These calculated values have been blurred a little, so none is exact.

We consider Si on Ga's site next to Zn on Ga's site in wurtzite GaN (P63mc), for which the approximate HSE06 complex binding energy (Fermi level at the valence band maximum, > 0 is attractive) is 0.4 eV.
At the approximate r2SCAN level, the complex binding energy (Ca_Ga⁰ + Hf_Ga⁺¹ → (Ca_Ga–Hf_Ga)⁺¹, > 0 is attractive) for the (Ca_Ga–Hf_Ga) defect complex in β-Ga₂O₃ is about 0.2 eV.
Here the complex binding energy (Cl_O⁺¹ + V_O⁺¹ → (Cl_O–V_O)⁺², > 0 is attractive) for Cl on O's site next to a vacancy of O in α-Al2O3 (R-3c) is given by approximate PBE0 as -0.19 eV.
Density functional theory with approximate r2SCAN puts the complex binding energy (C_O⁰ + Sn_Si⁰ → (C_O–Sn_Si)⁰, > 0 is attractive) for the (C_O–Sn_Si) defect complex in quartz (SiO₂) (P3₂21, No. 154) at about 0.16 eV.
Here the complex binding energy (Si_Al⁺¹ + V_Al⁻¹ → (Si_Al–V_Al)⁰, > 0 is attractive) for the (Si_Al–V_Al) defect complex in theta-Al₂O₃ (remark: the host may rearrange around Si_Al–v_Al(0)) is given by approximate r2SCAN as about 0.51 eV.
For the complex binding energy (La_Zr⁰ + Y_Hf⁰ → (La_Zr–Y_Hf)⁰, > 0 is attractive) for La on Zr's site next to Y on Hf's site in HfZrO4 (Pc, an ordered alloy), the approximate HSE06 value is about 0.59 eV.
If approximate HSE06 is used for the (Ti_Mo–V_S) defect complex in 2H-MoS₂, the resulting complex binding energy (Ti_Mo⁰ + V_S⁰ → (Ti_Mo–V_S)⁰, > 0 is attractive) is 0.59 eV.
Density functional theory with approximate HSE06 puts the complex binding energy (Zr_Hf⁰ + Oᵢ⁻² → (Zr_Hf–Oᵢ)⁻², > 0 is attractive) for the (Zr_Hf–Oᵢ) defect complex in orthorhombic Hf1 O2 (Pca2₁, No. 29) at 0.09 eV.
The complex binding energy (Hᵢ⁻¹ + Hᵢ⁻¹ → (Hᵢ–Hᵢ)⁻², > 0 is attractive) that approximate PBE0 assigns to the (Hᵢ–Hᵢ) defect complex in hexagonal La₂O₃ (P-3m1, No. 164) is -0.52 eV.
Evaluating the complex binding energy (Ti_Al⁺¹ + Zn_Al⁻¹ → (Ti_Al–Zn_Al)⁰, > 0 is attractive) for the (Ti_Al–Zn_Al) defect complex in corundum (Al₂O₃) with approximate r2SCAN gives about 0.29 eV.
Applied to the (Cl_S–Hᵢ) defect complex in tungstenite (WS₂) (P6₃/mmc, No. 194), approximate HSE06 gives the complex binding energy (Fermi level at the conduction band minimum, > 0 is attractive) as about 1.10 eV.
Applied to the (Al_Ga–C_Ga) defect complex in Ga1 N1, approximate HSE06 gives the complex binding energy (Fermi level in the middle of the gap, > 0 is attractive) as 0.2 eV.
According to approximate r2SCAN, the complex binding energy (B_Si⁻¹ + N_O⁻¹ → (B_Si–N_O)⁻², > 0 is attractive) for the (B_Si–N_O) defect complex in α-quartz SiO₂ (P3₂21, No. 154) equals -1.90 eV.
For the (Y_Hf–Cuᵢ) defect complex in monoclinic HfO₂ (P2₁/c, No. 14), approximate PBE0 gives the complex binding energy (Y_Hf⁻¹ + Cuᵢ⁺¹ → (Y_Hf–Cuᵢ)⁰, > 0 is attractive) as 0.39 eV.
Here the complex binding energy (C_S⁻¹ + V_W⁻¹ → (C_S–V_W)⁻², > 0 is attractive) for the (C_S–V_W) defect complex in 2H-WS₂ (P6₃/mmc, No. 194) is given by approximate HSE06 as about 0.59 eV.
If approximate HSE06 is used for the (Mg_Ga–Gaᵢ) defect complex in beta-Ga₂O₃, the resulting complex binding energy (Fermi level in the middle of the gap, > 0 is attractive) is about 2.04 eV.
Within approximate HSE06, the complex binding energy (Sn_In⁺¹ + Hᵢ⁺¹ → (Sn_In–Hᵢ)⁺², > 0 is attractive) for Sn on In's site next to interstitial H in zinc-blende InP (F-43m) comes to about -0.73 eV.
